Output of a DFT surrogate for possibly hypothetical materials (not simulated directly)

K2YLaTe4 (R-3m) / ML-r2SCAN+rVV10 / G: 18.4 GPa
W5Ir2B14 (Cmcm), (100) surface / ML-DFT-r2SCAN / work function φ: 5.04 eV
GaAs0.5Sb0.5/Ge heterojunction, pseudomorphic on In0.125Ga0.875As(001) / ML-HSE06 with spin–orbit coupling (remark: this method failed a lab check) / valence-band edge of GaAs0.5Sb0.5 above that of Ge: -0.02 eV
germanium carbide (P63mc, no. 186), Li at an interstitial site (Li_{i}), growth conditions most conducive to defect formation / ML-r2SCAN with HSE06 band edges (remark: further charges may be stable) / formation energy with the Fermi level at midgap: 1.44 eV
CaNiSi2O6 (R3), (0001) surface / ML-r2SCAN+U / surface energy σ: 1.06 J m-2
Zr14Nb21Ru7PtW (P63/mmc) / ML-DFT-r2SCAN / bulk modulus: 169 GPa
GeS2 (P42/nmc), Ga on Ge's site, in the growth that favours it most / ML-r2SCAN+rVV10 with HSE06 band edges (remark: further charges may be stable) / formation energy with the Fermi level at midgap: 0.32 eV
LiAsF6·H2O (Imma, no. 74) / ML-DFT-r2SCAN / electron band mass: 0.92 m_0
IrAsTe (Pca21, no. 29) / ML-DFT-r2SCAN (remark: without LO-TO splitting) / highest optical phonon frequency at Γ: 262 1/cm
As5Se (Cm), (310) surface / ML-DFT-r2SCAN / surface energy σ: 0.19 J m-2
MgTa6O16 (P1) / ML-DFT-PBEsol / heat of formation: -2.88 eV atom⁻¹
glassy aluminum lithium silicon oxide (Li/(Al+Li+Si) = 0.22, Si/(Al+Li+Si) = 0.14) / ML-DFT-r2SCAN (remark: a learned potential made the glass) / static relative permittivity ε_r: 7.5
Rb3MnO4 (Imm2, no. 44) / ML-r2SCAN+U+rVV10 / hole effective mass: 7.2 m_0
RbK2PtO2 (Pnnm, no. 58) / ML-DFT-r2SCAN / electron band mass: 16.9 m_0
Ba2CaAl2As4 (C2/m, no. 12), substitutional Pm impurity at the Ca site (Pm_{Ca}) / ML-r2SCAN+rVV10 with HSE06 band edges (remark: further charges may be stable; 4f levels left out) / acceptor ionization energy (0/−1): 1.10 eV
amorphous Ag41Al12Te12S35 / ML-r2SCAN+rVV10 (remark: a learned potential made the glass) / energy of formation: -0.35 eV atom⁻¹
hexagonal Zr2InN(0001) deposited on cubic K2S(110), lattice match 2 / ML-r2SCAN+rVV10 (remark: this method failed a lab check) / separation work: 1.16 J m-2
Hf20Sc12P3HC4 (C2/m, no. 12) / ML-DFT-r2SCAN / estimated bandgap energy: 0.00 eV
c-BN(110) with an ErSi overlayer / ML-DFT-r2SCAN / interfacial energy γ: 2.77 J m-2
GdTlIn6As2S16 (P1, no. 1), (1-11) slab, from the bulk band edges / ML-DFT-HSE06 / ionisation energy: 6.41 eV
Ag(111) contact to 1L ZrS2 / ML-r2SCAN+rVV10 with HSE06 band edges (remark: this method failed a lab check) / n-type barrier height: 0.29 eV
MgSnP2 (Pna21, no. 33), (100) slab / an ML model of the study of adsorption in HSE06+D4 (starting from r2SCAN's structures) / energy of adsorption of CO from the D4-corrected HSE06 hybrid functional: -0.53 eV
glassy yttrium silicon gallium oxide (Si/(Y+Si+Ga) = 0.28, Ga/(Y+Si+Ga) = 0.24) / ML-r2SCAN+rVV10 (remark: a learned potential made the glass) / gravimetric density: 4.44 g/cm³
CaGdSmGeTe2 (R-3m) / ML-DFT-r2SCAN / bulk modulus: 50.7 GPa